A fitted model's guesses (not simulated directly).

| Compound | Method | Remark | Result |
|---|---|---|---|
| MgS0.875Te0.125/Zn0.5625Cd0.1875Mg0.25S0.625Se0.375 on ZnSe(001) | ML-HSE06+SOC | this method failed a lab check | conduction band offset of Zn0.5625Cd0.1875Mg0.25S0.625Se0.375 with respect to MgS0.875Te0.125 -0.6 eV |
| In0.5Ga0.5P/Hg0.6875Mg0.3125S on InP(001) | ML-HSE06+SOC | this method failed a lab check | conduction band offset of Hg0.6875Mg0.3125S with respect to In0.5Ga0.5P -0.8 eV |
| In0.125Al0.6875Ga0.1875As0.5625P0.4375/AlP0.1875As0.8125 interface on InP(001) | ML-HSE06+SOC | this method failed a lab check | conduction band offset of AlAs0.8125P0.1875 with respect to In0.125Al0.6875Ga0.1875As0.5625P0.4375 -0.1 eV |
| Ga0.25In0.75P/AlAs interface on InP(001) | ML-HSE06+SOC | this method failed a lab check | conduction band offset of AlAs with respect to In0.75Ga0.25P 0.3 eV |
| In0.4375Ga0.5625P0.5625Sb0.4375/ZnSe0.75Te0.25 on Zn0.6875Mg0.3125S(001) | ML-HSE06+SOC | this method failed a lab check | conduction band offset of ZnSe0.75Te0.25 with respect to In0.4375Ga0.5625P0.5625Sb0.4375 0.3 eV |
| Ga0.5625In0.4375P/Al0.75Ga0.25As0.375P0.625 interface on GaAs(001) | ML-HSE06+SOC | this method failed a lab check | conduction band offset of Al0.75Ga0.25As0.375P0.625 with respect to In0.4375Ga0.5625P -0.2 eV |
| Cd0.4375Hg0.5625S/Cd0.3125Mg0.6875S0.3125Se0.6875 interface on InP(001) | ML-HSE06+SOC | this method failed a lab check | conduction band offset of Cd0.3125Mg0.6875S0.3125Se0.6875 with respect to Hg0.5625Cd0.4375S 1.4 eV |
| AlAs/Al0.9375In0.0625P interface on GaAs(001) | ML-HSE06+SOC | this method failed a lab check | conduction band offset of In0.0625Al0.9375P with respect to AlAs -0.4 eV |
| Al0.5In0.5Sb/Ga0.1875In0.8125As interface on GaSb(001) | ML-HSE06+SOC | this method failed a lab check | conduction band offset of In0.8125Ga0.1875As with respect to In0.5Al0.5Sb -1.3 eV |
| In0.25Al0.1875Ga0.5625As/Ga0.4375Al0.5625As interface on InP(110) | ML-HSE06+SOC | this method failed a lab check | conduction band offset of Al0.5625Ga0.4375As with respect to In0.25Al0.1875Ga0.5625As 0.4 eV |
| GaSb0.8125P0.1875/Cd0.125Mg0.875Se0.9375Te0.0625 interface on InP(110) | ML-HSE06+SOC | this method failed a lab check | conduction band offset of Cd0.125Mg0.875Se0.9375Te0.0625 with respect to GaP0.1875Sb0.8125 0.0 eV |
| In0.75Ga0.25As0.9375P0.0625/AlN interface on InAs(001) | ML-HSE06+SOC | this method failed a lab check | conduction band offset of AlN with respect to In0.75Ga0.25As0.9375P0.0625 1.5 eV |
| GaAs/AlSb0.4375As0.5625 interface on InAs(110) | ML-HSE06+SOC | this method failed a lab check | conduction band offset of AlAs0.5625Sb0.4375 with respect to GaAs 1.1 eV |
| ZnTe0.5S0.5/Ga0.5625In0.4375P interface on Zn0.8125Mg0.1875Se(110) | ML-HSE06+SOC | this method failed a lab check | conduction band offset of In0.4375Ga0.5625P with respect to ZnS0.5Te0.5 -0.4 eV |
| Ga0.625In0.375As/In0.125Al0.875As0.9375P0.0625 interface on GaAs(001) | ML-HSE06+SOC | this method failed a lab check | conduction band offset of In0.125Al0.875As0.9375P0.0625 with respect to In0.375Ga0.625As 0.5 eV |
| AlAs/In0.125Ga0.875As0.4375P0.5625 interface on GaAs(001) | ML-HSE06+SOC | this method failed a lab check | conduction band offset of In0.125Ga0.875As0.4375P0.5625 with respect to AlAs 0.1 eV |
| Ge0.96875Si0.03125/ZnSe interface on ZnSe0.9375Te0.0625(001) | ML-HSE06+SOC | this method failed a lab check | conduction band offset of ZnSe with respect to Si0.03125Ge0.96875 0.1 eV |
| Al0.625In0.375As/InAs interface on GaSb(001) | ML-HSE06+SOC | this method failed a lab check | conduction band offset of InAs with respect to In0.375Al0.625As -0.8 eV |
| Hg0.1875Zn0.625Cd0.1875S0.4375Se0.5625/In0.375Al0.625As0.5P0.5 on GaAs(110) | ML-HSE06+SOC | this method failed a lab check | conduction band offset of In0.375Al0.625As0.5P0.5 with respect to Hg0.1875Zn0.625Cd0.1875S0.4375Se0.5625 0.6 eV |
| In0.25Ga0.75As0.75Sb0.25/ZnTe0.5625Se0.4375 interface on InP(001) | ML-HSE06+SOC | this method failed a lab check | conduction band offset of ZnSe0.4375Te0.5625 with respect to In0.25Ga0.75As0.75Sb0.25 0.8 eV |
| In0.875Al0.125Sb/In0.9375Al0.0625Sb on CdTe(001) | ML-HSE06+SOC | this method failed a lab check | conduction band offset of In0.9375Al0.0625Sb with respect to In0.875Al0.125Sb -0.1 eV |
| InAs/GaP on GaAs(001) | ML-HSE06+SOC | this method failed a lab check | conduction band offset of GaP with respect to InAs 0.7 eV |
| Zn0.875Hg0.125Te/In0.0625Ga0.9375As0.0625Sb0.9375 interface on GaSb(110) | ML-HSE06+SOC | this method failed a lab check | conduction band offset of In0.0625Ga0.9375As0.0625Sb0.9375 with respect to Hg0.125Zn0.875Te -0.5 eV |
| Ga0.4375In0.5625As/Ga0.375In0.625As interface on InP(001) | ML-HSE06+SOC | this method failed a lab check | conduction band offset of In0.625Ga0.375As with respect to In0.5625Ga0.4375As -0.1 eV |